Within ML-r2SCAN, Mg2Sc3Al5C2N2O7 in P-1 is found to have a mean phonon frequency of 440 cm⁻¹.
Pt₈Sr₂As in P2₁2₁2₁, No. 19 was studied in ML-r2SCAN, where its mean phonon frequency equals 114 cm⁻¹.
Y₅Cr₂O₁₂ in Pmn2₁, No. 31 was studied in ML-r2SCAN+U, where its mean phonon frequency equals 353 cm⁻¹.
Tl₂Sn₂Te₃ in C2/c, No. 15 was studied in ML-r2SCAN+rVV10, where its mean phonon frequency equals 71.7 cm⁻¹.
SrAlGeF in P4/nmm, No. 129 was studied in ML-r2SCAN, where its mean phonon frequency equals 196 cm⁻¹.
Within ML-r2SCAN, IrIn in Fm-3m is found to have a mean phonon frequency of 127 cm⁻¹.
Within ML-r2SCAN, Mn₂Zn in I4/mcm, No. 140 is found to have a mean phonon frequency of 165 cm⁻¹.
SrLuAgTe₃ in P2₁/m, No. 11 was studied in ML-r2SCAN+rVV10, where its mean phonon frequency equals 96 cm⁻¹.
Within ML-r2SCAN, SrRuO₃ in Pnma, No. 62 is found to have a mean phonon frequency of 304 cm⁻¹.
Within ML-r2SCAN, Mn₅As₄ in I4/m, No. 87 is found to have a mean phonon frequency of 163 cm⁻¹.
Within ML-r2SCAN, LiSbF₆ in R-3, No. 148 is found to have a mean phonon frequency of 313 cm⁻¹.
CaIr₆Ge₆ in P6/mmm, No. 191 was studied in ML-r2SCAN, where its mean phonon frequency equals 156 cm⁻¹.
MnCl₄ in P2₁/c, No. 14 was studied in ML-r2SCAN+U+rVV10, where its mean phonon frequency equals 190 cm⁻¹.
LiHTeOF4 in P21 was studied in ML-r2SCAN, where its mean phonon frequency equals 476 cm⁻¹.
NbNiOs in P6₃/mmc, No. 194 was studied in ML-r2SCAN, where its mean phonon frequency equals 176 cm⁻¹.
Within ML-r2SCAN+rVV10, WAsSe in Cm, No. 8 is found to have a mean phonon frequency of 190 cm⁻¹.
Within ML-r2SCAN, YPd₃ in P6₃/mmc, No. 194 is found to have a mean phonon frequency of 127 cm⁻¹.
BaPd in Pnma, No. 62 was studied in ML-r2SCAN, where its mean phonon frequency equals 75 cm⁻¹.
Within ML-r2SCAN, AgAsO₄ in C2/c, No. 15 is found to have a mean phonon frequency of 395 cm⁻¹.
double perovskite Sr₂YRuO₆ was studied in ML-r2SCAN, where its mean phonon frequency equals 307 cm⁻¹.
BaSrCaMgSi₂O₈ in P3m1, No. 156 was studied in ML-r2SCAN, where its mean phonon frequency equals 403 cm⁻¹.
ZnSiGe₆₆ in P-43m, No. 215 was studied in ML-r2SCAN, where its mean phonon frequency equals 182 cm⁻¹.
Within ML-r2SCAN+rVV10, K₂LaAs₂ in Cmcm, No. 63 is found to have a mean phonon frequency of 114 cm⁻¹.
MgSc₂S₄ in Cmcm, No. 63 was studied in ML-r2SCAN, where its mean phonon frequency equals 223 cm⁻¹.